Surrogate-model predictions

* monoclinic HfO2 in P21/c, Ni–Nb defect pair (Ni_{i}–Nb_{Hf}): estimated HSE06 binding energy (positive if they attract) (Nb_Hf(+1) + Ni_i(+1) → Nb_Hf–Ni_i(+2)) -0.11 eV
* monoclinic ZrO2 in P21/c, Fe on Zr's site next to Ti on Zr's site: estimated HSE06 binding energy (positive if they attract) (Fe_Zr(+1) + Ti_Zr(0) → Fe_Zr–Ti_Zr(+1)) 0.1 eV
* 4H-SiC, O–Li defect pair (O_{i}–Li_{i}): ML-predicted HSE06 binding energy (positive if they attract) (Fermi level at the valence band's top) 0.69 eV